# A fitted model's guesses for materials that may not exist (not simulated directly)

1. non-crystalline Se₆₉Hf₁₂Si₁₂As₇: ML-r2SCAN (remark: a learned potential made the glass) static dielectric constant ε0 9
2. non-crystalline B₀.₇₂Si₀.₂₈O₁.₃₈N₀.₁₇: ML-r2SCAN (remark: a learned potential made the glass) static dielectric constant ε0 3.8
3. amorphous Y30Sn26In23Ga21 oxide: ML-r2SCAN (remark: a learned potential made the glass) static dielectric constant ε0 16
4. amorphous Si56B22Ga22 oxynitride with 41% N: ML-r2SCAN (remark: a learned potential made the glass) static dielectric constant ε0 6.6
5. non-crystalline Li₂O-ZrO₂-SiO₂ (molar ratio 29:50.3:20.6): ML-r2SCAN (remark: a learned potential made the glass) static dielectric constant ε0 14
6. non-crystalline HfO₂-SiO₂-Al₂O₃ (molar ratio 52.8:34.8:12.4): ML-r2SCAN (remark: a learned potential made the glass) static dielectric constant ε0 11
7. non-crystalline Nb₀.₅₅Zr₀.₄₅O₁.₄₉N₀.₅₂: ML-r2SCAN (remark: a learned potential made the glass) static dielectric constant ε0 28
8. non-crystalline SiO₂-doped HfO₂ (8 mol% SiO₂): ML-r2SCAN (remark: a learned potential made the glass) static dielectric constant ε0 18